Surrogate-model predictions

crystal	space group	system	method	remark	result
wurtzite BeO	-	Br substituting for O paired with Si on the O sublattice at nearest-neighbour distance	ML-HSE06	shallow levels aren't counted	thermodynamic charge transition level (+2/+1) from the valence band 2.61 eV
β-Ga2O3	-	substitutional hafnium on the gallium sublattice paired with an extra, interstitial manganese atom	ML-estimated HSE06	-	reaction energy gain for Hf_Ga(+1) + Mn_i(0) → Hf_Ga–Mn_i(+1) 0.02 eV
2H-WS2	P63/mmc	Ta substituting for W immediately neighbouring substitutional Si on the S site	ML-predicted HSE06	shallow levels aren't counted	0/-1 level, VBM-referenced 0.39 eV
zinc-blende SiC	-	Cl_C substitutional defect with substitutional Cl on the C site as its nearest neighbour	ML-HSE06	shallow levels aren't counted	+6/+4 level, VBM-referenced 0.26 eV
diamond cubic Si	-	Ag_Si-Ge_Si pair	ML-predicted HSE06	-	binding energy (positive if they attract) (Ag_Si(-1) + Ge_Si(0) → Ag_Si–Ge_Si(-1)) 0.11 eV
h-boron nitride	-	vanadium interstitial neighboring antisite N on the B sublattice	ML-predicted DFT-HSE06	shallow levels aren't counted	trap depth E<sub>c</sub> − E<sub>t</sub> (+/0) 1.51 eV
zinc-blende GaAs	-	Be at an interstitial site paired with the Co_i defect at nearest-neighbour distance	estimated HSE06	-	fixed-charge binding energy (q = +1) 0.42 eV
wurtzite ZnO	P63mc	N_O-Ti_Zn complex	ML-estimated HSE06	-	binding energy with pair and constituents neutral 2.59 eV
bulk 2H-MoS2	-	first-neighbour pair formed by Ga occupying one Mo site and one Ta atom in place of a host Mo atom	surrogate HSE06	-	binding energy for Ga_Mo(-2) + Ta_Mo(-1) → Ga_Mo–Ta_Mo(-3) -0.84 eV
α-Al2O3	-	N replacing an O atom paired with interstitial C	surrogate HSE06	-	neutral complex dissociation energy 3.09 eV
zinc-blende ZnTe	-	W_int in the +3 charge state	estimated HSE06	-	long-range migration barrier 1.47 eV
zinc-blende InP	-	one F atom in place of a host P atom paired with N substituting for P at nearest-neighbour distance	ML-HSE06	shallow levels aren't counted	thermodynamic charge transition level (+1/0) from the valence band 0.94 eV
cubic CaF2	-	B_Ca-Cu_i pair	surrogate HSE06	shallow levels aren't counted	position of the +3/+2 level above the VBM 2.78 eV
InGaZnO4	P2/m	nearest-neighbour pair of Hf at a site normally held by In and a single Ti atom replacing Ga, an ordered alloy	surrogate HSE06	-	binding energy of the neutral pair -0.12 eV
zinc-blende CdTe	-	nearest-neighbour pair of a single K atom replacing Cd and In on the Cd sublattice	estimated HSE06	-	charge-neutral pair binding energy 1.82 eV
rock-salt ZrN	-	Bi_Zr–V_Zr complex	ML-r2SCAN	-	energy barrier for diffusion (excluding formation) 4.09 eV
C	Fd-3m	first-neighbour pair formed by F substituting for C and a single Al atom replacing C	ML-estimated HSE06	-	neutral-state association energy 6.47 eV
germanium	-	nearest-neighbor pair of a F_i interstitial and a C interstitial	surrogate HSE06	-	binding energy (positive if they attract) (C_i(+1) + F_i(-1) → C_i–F_i(0)) 1.26 eV
B1 MgO	-	nearest-neighbour pair of a single La atom replacing Mg and the Fe interstitial	ML-HSE06	-	Fermi-level-dependent binding energy at the conduction band's bottom 0.45 eV
ceria (CeO2)	Fm-3m	complex of arsenic replacing a cerium atom and scandium in place of one cerium atom	ML-predicted HSE06	-	complex binding energy for total charge +2 0.6 eV
GaN	-	Sc_int with charge +3, wurtzite	ML-predicted r2SCAN	-	rate-limiting migration barrier 1.69 eV
Hf0.5Zr0.5O2 in hafnia's polar orthorhombic form, with Hf and Zr in alternate (001) planes	-	substitutional lanthanum on the zirconium sublattice paired with an extra, interstitial iron atom	ML-estimated HSE06	shallow levels aren't counted	E(+3/+2) − E_VBM 1.15 eV
bixbyite In2O3	Ia-3	nearest-neighbor pair of an extra, interstitial N atom and substitutional F on the O sublattice	estimated HSE06	shallow levels aren't counted	+2/0 level relative to the VBM 1.53 eV
α-quartz SiO2	P3221	As on Si's site next to B on Si's site	surrogate HSE06	-	binding energy of the 0 complex 1.44 eV
cubic GaP	-	complex of Be on the Ga site and a Cl_i interstitial	ML-predicted HSE06	-	binding energy of the -2 complex -0.06 eV
HfO2	Pca21	interstitial H next to interstitial vanadium (V, which isn't a vacancy)	estimated HSE06	shallow levels aren't counted	trap level Et − Ev (-2/-3) 5.58 eV
cubic Sc2O3	Ia-3	Li_i defect and Ti occupying one Sc site side by side	ML-estimated HSE06	-	binding energy (Fermi level at the conduction band's bottom) 0.27 eV
CuAu-I ordered InGaAs2	P-4m2	Lu_In-Ti_Ga pair, an ordered alloy	ML-HSE06	-	neutral complex dissociation energy 0 eV
Si2N2O	Cmc21	interstitially diffusing Mn carrying total charge +3, orthorhombic	surrogate HSE06	-	long-range migration barrier 0.64 eV
monoclinic ZrO2	P21/c	N interstitial directly beside the Cu interstitial	surrogate HSE06	shallow levels aren't counted	transition level above valence band (+3/+2) 1.95 eV
anatase TiO2	-	Ge_Ti substitution next to interstitial N	ML-HSE06	-	binding energy in the neutral charge state 0.14 eV
hafnon, HfSiO4	-	complex of one Ag atom in place of a host Si atom and the Sc_Si substitutional defect at nearest-neighbour separation	estimated HSE06	shallow levels aren't counted	position of the +2/+1 level above the VBM 0.23 eV